Machine-learned estimates follow: all values approximate what the named method would give, and none is a calculation or measurement. Some random noise has been added.

The value we adopt for the ML-predicted HSE06 neutral complex binding energy of hexagonal La2O3 containing the H_i defect and an interstitial Al atom as nearest neighbours is about 1.7 eV.
For a defect pair in BeO with an extra Pd atom between lattice sites next to Mo at a site normally held by Be, ML-predicted HSE06 gives the pair binding energy (energy of the isolated neutral defects minus that of the neutral pair) as 1.7 eV.
The predicted binding energy (separated minus paired, all defects neutral) for an interstitial Nb atom and an extra vanadium atom between lattice sites side by side in In0.5Ga0.5As, with In and Ga in alternate (001) planes (the real alloy is mostly random), using ML-predicted HSE06, is 1.4 eV.
As for a single Se atom replacing Mo directly beside one Sb atom in place of a host Te atom in monolayer MoTe2, the pair binding energy (energy of the isolated neutral defects minus that of the neutral pair) with ML-predicted HSE06 comes out at 0.7 eV.
With the ML-predicted HSE06 functional, the pair binding energy (neutral charge states, negative if unbound) for the nearest-neighbour configuration of the Si-on-O substitution and In on the Al sublattice in rhombohedral LaAlO3 works out to 0.0 eV.
The binding energy (cost of moving the two defects far apart, all species neutral) that ML-predicted HSE06 assigns to fluorite CeO2 with Sb substituting for O sitting right next to one Ge atom in place of a host Ce atom is 5.6 eV.
Using ML-predicted HSE06, we find that the neutral binding energy (referenced to the two isolated neutral defects, positive if pairing is favoured) for Mg on the Sn sublattice immediately neighbouring a vacancy on the O sublattice in litharge-type SnO is 1.11 eV.
Note that the ML-predicted HSE06 association energy (energy released on pairing, with all species neutral) for one Ca atom in place of a host In atom with the Zn monovacancy as its nearest neighbour in crystalline InGaZnO4, with Ga and Zn ordered in rows is -0.27 eV.
ML-predicted HSE06 defect-defect binding energy for the first-neighbour pair formed by substitutional Sb on the Be site and the Cl_O substitutional defect in wurtzite BeO (remark: all defects neutral): about -1.06 eV.
Within the ML-predicted HSE06 approximation, the neutral-state binding energy for Te on the O sublattice immediately neighbouring the Ge_Y substitutional defect in bixbyite Y2O3 takes the value about 1.4 eV.
Entry for one Ta atom in place of a host Cd atom directly beside N at an interstitial site in zinc-blende CdTe: ML-predicted HSE06 pair binding energy (neutral charge states, negative if unbound) = about 4.33 eV.
According to ML-predicted HSE06, the pair binding energy (energy of the isolated neutral defects minus that of the neutral pair) for a vacant O site adjacent to S occupying one O site in ZnO equals about -0.14 eV.
Our ML-predicted HSE06 estimate of the binding energy (drop in energy from two distant neutral defects to one neutral pair) for the 1NN complex of a single Bi atom replacing O with an interstitial Au atom in α-Al2O3 is about 1.59 eV.
